Machine-learning estimates, not calculations

Compound	Symmetry	Case	Method	Remark	Result
low quartz (silica)	-	Ga–Zn complex (Ga_Si–Zn_Si)	estimated HSE06	shallow levels aren't counted	double acceptor level (-1/-2) above Ev 2.88 eV
wurtzite gallium nitride	P6₃mc, no. 186	Hf–Li complex (Hf_Ga–Liᵢ)	ML-predicted HSE06	-	association energy (Fermi level at the valence band maximum, isolated defects minus complex) -0.39 eV
corundum alumina	-	diffusion of interstitial N, +1 charge state	ML-r²SCAN	-	migration barrier 2.7 eV
o-hafnium oxide	Pca2₁, no. 29	La–Lu complex (La_Hf–Lu_Hf)	ML-estimated HSE06	-	association energy (Fermi level at the host's own trapped hole's level, isolated defects minus complex) 0.69 eV
wurtzite zinc oxide	-	Mo–S complex (Mo_Zn–S_O)	ML-HSE06	shallow levels aren't counted	donor ionization energy (+1/0) 0.04 eV
beta-silicon nitride	-	Ga–P complex (Ga_Si–P_Si)	ML-HSE06	shallow levels aren't counted	transition level (0/-2) above Ev 4.54 eV
4H-silicon carbide	-	In–N complex (In_Si–Nᵢ)	surrogate HSE06	-	association energy ((In_Si-Nᵢ)′′ from In_Si′ + Nᵢ′, isolated defects minus complex) -0.5 eV
molybdenite (molybdenum disulfide)	P6₃/mmc, no. 194	Re–K complex (Re_Mo–Kᵢ)	estimated HSE06	-	association energy ((Re_Mo-Kᵢ)× from Re_Mo× + Kᵢ• + e⁻, isolated defects minus complex) -0.04 eV